Approximate values from a learned model for known or invented materials (not calculations):

[ML-r2SCAN+rVV10] orthorhombic H₂₅C₁₉N₁₇O₅ (No. 17): m_h = 11.8 m0
[ML-HSE06] amorphous Si61Sr22Sc17 oxide (remark: a learned potential made the glass): predicted electronic band gap taking tail states into account = 5.62 eV
[ML-r²SCAN] tetragonal NpClF (No. 129): m_h = 8.5 m0
[ML-r²SCAN] CoCu2IrRhAu (P-4): unscreened plasma frequency = 4.25 eV
[ML-r2SCANh] tetragonal Th₃PN₃ (No. 136): predicted band-gap energy = 1.68 eV
[ML-r²SCAN] Ca5Ag3 on Ge(001): γ_int = -0.76 J m-2
[ML-r2SCAN with HSE06 band edges] RhAs on BP(110) (remark: this method failed a lab check): Schottky barrier to the conduction band = 1.30 eV
[ML-HSE06] Ra2LaLi5S6 (Fm-3m), (111) surface, from the bulk band edges: ionization potential (IP) = 4.88 eV